ML-r2SCAN+rVV10 with HSE06 band edges predicts that the Ca<sub>2</sub>SnO<sub>4</sub> (111) (Pbam)/4H SiC (11-20) heterojunction has an E<sub>v</sub>(Ca<sub>2</sub>SnO<sub>4</sub>) - E<sub>v</sub>(SiC) of -2.39 eV.
ML-r2SCAN+rVV10 with HSE06 band edges predicts that the CdBr<sub>2</sub> (0001) (P6<sub>3</sub>mc) [4H polytype]/SrGeTeO<sub>6</sub> (0001) (P312) heterojunction has an E<sub>v</sub>(CdBr<sub>2</sub>) - E<sub>v</sub>(SrGeTeO<sub>6</sub>) of -1.95 eV.
ML-r2SCAN+rVV10 with HSE06 band edges gives the BAs (110) (F-43m)/Zn<sub>2</sub>SnO<sub>4</sub> (100) (Imma) [spinel (110)] heterojunction, coincidence cell 2 an E<sub>v</sub>(BAs) - E<sub>v</sub>(Zn<sub>2</sub>SnO<sub>4</sub>) of 2.25 eV.
ML-r2SCAN+rVV10 with HSE06 band edges gives R-3c LaAlO3(10-14) on R-3m KPrO2(10-14) (remark: 4f levels left out) an E<sub>v</sub>(LaAlO<sub>3</sub>) - E<sub>v</sub>(KPrO<sub>2</sub>) of -0.86 eV.